All results below come from a machine-learned surrogate that estimates what the named method would give; none is a calculation or measurement. Some random noise has been added.

The segregation energy (energy change on moving the dopant from inside the semiconductor to its most stable interface site) for an interface between HfSi$_{2}$ and SiGe(001) containing Li at an interstitial site (remark: an idealized interface), according to ML-estimated DFT (r2SCAN), is about -1.1 eV.
The ML-estimated DFT (r2SCAN) result for the energy of segregation (dopant at the optimal interface site minus dopant in the semiconductor) of P occupying one Ge site in the interfacial region of Er$_{5}$Si$_{3}$/Ge(001) (remark: an idealized interface) is -2.23 eV.
At the ML-estimated DFT (r2SCAN) level, the interfacial segregation energy for an interstitial Mn atom at the interface of SiGe(001) with an overlayer of Be (remark: an idealized interface) is -2.9 eV.
For the Cu interstitial at the boundary between Si(111) and a film of Y (remark: an idealized interface), the ML-estimated DFT (r2SCAN) interfacial dopant segregation energy is -2.4 eV.
Turning to As on a host lattice site at the interface that Si(110) forms with Au (remark: an idealized interface), the ML-estimated DFT (r2SCAN) interfacial segregation energy (energy at the preferred interface site, taking the semiconductor interior as zero) amounts to -1.2 eV.
We report the ML-estimated DFT (r2SCAN) bulk-to-interface segregation energy for the Hf_i defect at the interface that Ge(111) forms with Nb$_{3}$Ge (remark: an idealized interface) as -2.37 eV.
For the Hf_i defect sitting between the La$_{5}$Si$_{3}$ film and the Ge(111) surface (remark: an idealized interface), we find the ML-estimated DFT (r2SCAN) interface segregation energy (lowest-energy interface site minus semiconductor bulk site) to be -2.5 eV.
